Learned estimates of DFT results for possibly hypothetical materials:

## CaLaCu2P3 [P63/m], (10-10) surface
ML-RPBE results
E_ads of OOH (RPBE): 2.50 eV

## In2Mo3O12 [Pbcn], (100) surface
ML-RPBE results
DFT (RPBE) adsorption energy for S*: 1.39 eV

## InPt12Sn3 [P4/mmm], (114) surface
ML-RPBE results
DFT (RPBE) adsorption energy for O*: 1.29 eV

## TiGe7O16 [P2], (100) surface
an ML model of the study of adsorption in HSE06 (starting from r2SCAN's structures) results
HSE06 adsorption energy of H: -0.68 eV

## ErRhRu [Pnma], (101) surface
ML-RPBE results
DFT (RPBE) adsorption energy for H*: -0.71 eV

## DyRu4As3 [P4/mmm], (103) surface
ML-RPBE results
DFT (RPBE) adsorption energy for C*: 1.93 eV

## Ca2P2Sb [C2/c], (11-1) surface
ML-RPBE results
DFT (RPBE) adsorption energy for O*: -0.54 eV

## NdPdSb [Pnma], (010) surface
ML-RPBE results
DFT (RPBE) adsorption energy for S*: -1.90 eV

## MnCo5Ru4 [P4/mmm], (110) surface
ML-RPBE results
E_ads of OH (RPBE): -0.27 eV

## BiPd2Te3 [P-3m1], (0001) surface
an ML model of the study of adsorption in HSE06 (starting from r2SCAN+rVV10's structures) results
HSE06 adsorption energy of H: 0.35 eV

## BaNbO3 [Pm-3m], (211) surface
ML-r²SCAN results
CO adsorption energy (r2SCAN): -1.67 eV

## Zn7Ag [Pmmm], (001) surface
an ML model of the study of adsorption in HSE06+D4 (starting from r2SCAN+rVV10's structures) results
E_ads(H) from HSE06+D4: 0.31 eV

## DyTiSbO6 [P312], (0001) surface
an ML model of the study of adsorption in HSE06 (starting from r2SCAN's structures) results
HSE06 adsorption energy of F: 1.53 eV

## SrMoO3 [Pm-3m], (210) surface
ML-r²SCAN results
OH adsorption energy (r2SCAN): -2.19 eV

## ScSb [Fm-3m], (100) surface
ML-r²SCAN results
OH adsorption energy (r2SCAN): -0.59 eV

## La10Ge3P3 [P-62m], (11-20) surface
ML-r²SCAN results
E_ads(H) from r2SCAN: -1.13 eV

## NbGa2Au15In2 [C2/m], (20-1) surface
ML-RPBE results
DFT (RPBE) adsorption energy for H*: 0.12 eV

## VCr4Ga [C2/m], (001) surface
ML-RPBE results
E_ads of OH (RPBE): -0.73 eV

## In2V2O7 [C2/c], (11-1) surface
ML-r²SCAN results
E_ads(H) from r2SCAN: -0.63 eV

## CrCu2Sn6S12 [I4/mmm], (110) surface
an ML model of the study of adsorption in HSE06 (starting from r2SCAN's structures) results
HSE06 adsorption energy of H: -0.49 eV

## PdAu4 [I4/m], (112) surface
ML-RPBE results
DFT (RPBE) adsorption energy for H*: 0.03 eV

## Ca3Sn2 [P43212], (001) surface
an ML model of the study of adsorption in HSE06+D4 (starting from r2SCAN+rVV10's structures) results
E_ads(O) from HSE06+D4: -1.46 eV

## Cr9Si2Ge3C7 [P4/mmm], (001) surface
ML-RPBE results
DFT (RPBE) adsorption energy for O*: 0.19 eV

## Cu10Bi3Te10Pd [I-42m], (112) surface
ML-RPBE results
DFT (RPBE) adsorption energy for N*: 1.80 eV

## Ba2GaBi3 [Pmm2], (001) surface
an ML model of the study of adsorption in HSE06+D4 (starting from r2SCAN's structures) results
E_ads(H) from HSE06+D4: 0.00 eV

## GaNi3 [R-3m], (0001) surface
ML-r²SCAN results
CO adsorption energy (r2SCAN): -1.97 eV

## YMn6Al2Ge8 [Pm-3m], (100) surface
ML-RPBE results
DFT (RPBE) adsorption energy for H*: -0.34 eV

## CaAu3Sn2 [C2/m], (11-1) surface
ML-r²SCAN results
OOH adsorption energy (r2SCAN): 2.41 eV

## KW6S8 [R-3], (10-11) surface
ML-RPBE results
DFT (RPBE) adsorption energy for H*: 0.16 eV

## Ti5Ge5Se4S [P4/n], (102) surface
ML-RPBE results
DFT (RPBE) adsorption energy for O*: -0.99 eV

## Rh5Zn4Sn [P4/mmm], (001) surface
ML-RPBE results
E_ads of CO (RPBE): -1.60 eV

## In19Ni3Pt2 [C2/c], (101) surface
an ML model of the study of adsorption in HSE06+D4 (starting from r2SCAN's structures) results
CO adsorption energy (HSE06+D4): -1.62 eV